These calculated values have been blurred a little, so none is exact

| Crystal | Space group | Case | Theory | Remark | Pair binding energy for S_O•••••• + V_O•• ⇌ (S_O–V_O)•••••••• (positive = bound) [eV] |
|---|---|---|---|---|---|
| monoclinic HfO₂ | P2₁/c, No. 14 | sulfur replacing oxygen paired with a missing oxygen atom (S_O–V_O) | approximate HSE06 | S_O–v_O(+8) is lower with its parts further apart; S_O–v_O(+8) has rearranged away from the named sites; S_O–v_O(+8) may not be converged; the host may rearrange around S_O–v_O(+8); the host may rearrange around S_O(+6); S_O(+6) may not be converged; a level of S_O–v_O may be missing | -1.92 |